amorphous SiO$_2$ covered by largely disordered AgPb by ML-DFT-r2SCAN (remark: a learned potential made the glass) -> work of separation W$_{sep}$ without relaxation 0.1 J/m²
Ga3Pt on amorphous ZrO2 with 4.5 O/nm² between them by ML-DFT-r2SCAN (remark: a learned potential made the glass) -> work of separation W$_{sep}$ without relaxation 2.8 J/m²
amorphous SiO$_2$ covered by WZr by ML-DFT-r2SCAN (remark: a learned potential made the glass) -> work of separation W$_{sep}$ without relaxation 2.7 J/m²
crystalline AuIr on amorphous ZrO2 with 2 O/nm² between them by ML-DFT-r2SCAN (remark: a learned potential made the glass) -> work of separation W$_{sep}$ without relaxation 1.8 J/m²
largely disordered Mg3Ta on amorphous HfSiO4 by ML-DFT-r2SCAN (remark: a learned potential made the glass) -> work of separation W$_{sep}$ without relaxation 2.1 J/m²
amorphous Al$_2$O$_3$ covered by Ta$_3$Ag by ML-DFT-r2SCAN (remark: a learned potential made the glass) -> work of separation W$_{sep}$ without relaxation 1.5 J/m²
amorphous Al$_2$O$_3$ covered by Si$_3$Y, with 7 O/nm² at the interface by ML-DFT-r2SCAN (remark: a learned potential made the glass) -> work of separation W$_{sep}$ without relaxation 2.5 J/m²
LuTa on amorphous ZrO2 with 4.5 O/nm² between them by ML-DFT-r2SCAN (remark: a learned potential made the glass) -> work of separation W$_{sep}$ without relaxation 4.4 J/m²
amorphous HfO$_2$ covered by largely disordered Tl$_3$Ti, with 2 O/nm² at the interface by ML-DFT-r2SCAN (remark: a learned potential made the glass) -> work of separation W$_{sep}$ without relaxation 2.1 J/m²
amorphous HfSiO$_4$ covered by crystalline Ti$_3$Pd, with 2 O/nm² at the interface by ML-DFT-r2SCAN (remark: a learned potential made the glass) -> work of separation W$_{sep}$ without relaxation 2.9 J/m²
Pt3Ag on amorphous SiO2 by ML-DFT-r2SCAN (remark: a learned potential made the glass) -> work of separation W$_{sep}$ without relaxation 0.4 J/m²
amorphous ZrO$_2$ covered by crystalline AuWN$_2$, with 4.5 O/nm² at the interface by ML-DFT-r2SCAN (remark: a learned potential made the glass) -> work of separation W$_{sep}$ without relaxation 3.6 J/m²